{"formula": "Mo(110) on CaTiO3(100) (orthorhombic perovskite structure)", "xc": "ML-r²SCAN+rVV10 with HSE06 band edges", "electron barrier [eV]": 0.05}
{"formula": "Rb₂CdZnP₂", "sg": "P-6m2", "xc": "ML-r²SCAN", "remark": "without LO-TO splitting", "top optical phonon [cm-1]": 291}
{"formula": "bismuth antimonate", "sg": "Pbcn", "xc": "ML-r²SCAN", "mean lattice thermal conductivity with one isotope of each element at 300 K by the Boltzmann equation in r2SCAN [W/(m K)]": 3.03}
{"formula": "Y2PdIrAl4", "sg": "Amm2", "xc": "ML-r²SCAN", "shear modulus [GPa]": 52}
{"formula": "Hf", "sg": "P63/mmc", "case": "dilute Ga solute", "xc": "ML-r²SCAN", "heat of solution from its element [eV]": -0.61}
{"formula": "rhombohedral NaErS₂(10-14)/cubic BaSnO₃(110) heterojunction, lattice match 2", "xc": "ML-r²SCAN+rVV10 with HSE06 band edges", "remark": "4f levels left out", "valence offset (film less substrate) [eV]": 2.23}
{"formula": "Ti₇SiGe₁₄Pt₂O₄₈", "sg": "Pm", "xc": "ML-r²SCAN+rVV10", "energy of formation [eV/atom]": -2.23}
{"formula": "fcc gold", "case": "zinc dissolved at low concentration", "xc": "ML-r²SCAN", "heat of solution from its element [eV]": -0.53}
{"formula": "La₂TaHfC₂", "sg": "P6₃/mmc", "xc": "ML-r²SCAN", "shear modulus [GPa]": 42.8}
{"formula": "PrSeI", "sg": "Pmmn", "xc": "ML-r²SCAN", "energy of formation [eV/atom]": -1.96}
{"formula": "Ba₂AuZn(01-15)", "sg": "R3m", "xc": "ML-r²SCAN", "work function [eV]": 2.49}
{"formula": "Mg₅TeS₄(105)", "sg": "I4/mmm", "xc": "ML-r²SCAN", "ionization energy [eV]": 4.99}
{"formula": "boron nitride", "sg": "F-43m", "case": "Hᵢ center", "xc": "ML-r²SCAN with HSE06 band edges", "remark": "further charges may be stable", "transition level above valence band (+1/0) [eV]": 3.84}
{"formula": "Zn₂Y₂O₅(11-20)", "sg": "R3m", "xc": "ML-r²SCAN", "ionization energy [eV]": 5.00}
{"formula": "Co₃Se₃S(0001)", "sg": "P6₃/m", "xc": "ML-RPBE", "adsorption energy of H by RPBE [eV]": -0.01}
{"formula": "monolayer ZrS2 on Rh(110)", "xc": "ML-r²SCAN+rVV10 with HSE06 band edges", "remark": "this method failed a lab check", "electron barrier [eV]": 0.65}
{"formula": "NaRhSeS", "sg": "R3m", "xc": "ML-r²SCAN+rVV10", "mean electron mass [m_e]": 0.39}
{"formula": "TlHBr2", "sg": "P21/m", "xc": "ML-r²SCANh", "static permittivity": 18.6}
{"formula": "Ga2Sn", "sg": "I4/mmm", "case": "(001) surface", "xc": "ML-r²SCAN", "surface energy [J/m2]": 0.38}
{"formula": "MgTa₂O₄", "sg": "Pbcm", "case": "V_O center", "xc": "ML-HSE", "remark": "further charges may be stable", "transition level above valence band (0/-1) [eV]": 1.66}
{"formula": "MgTa₂Ti₃Ni₉Ir₂₁", "sg": "P6₃/mmc", "xc": "ML-r²SCAN", "bulk modulus [GPa]": 293}
{"formula": "monoclinic BiO₂(100)/tetragonal Ba₂OTe(001) heterojunction", "xc": "ML-r²SCAN+rVV10 with HSE06 band edges", "valence offset (film less substrate) [eV]": -1.65}
{"formula": "Hf₂Co₅ZnB₂(111)", "sg": "P4/mbm", "xc": "an ML model of the study of adsorption in HSE06+D4 (starting from r²SCAN's structures)", "adsorption energy of CO by HSE06+D4 [eV]": -2.76}
{"formula": "glassy antimony-selenium (48 at.% Sb and 52 at.% Se)", "xc": "ML-r²SCAN+D3", "remark": "a learned potential made the glass", "formation energy [eV/atom]": -0.14}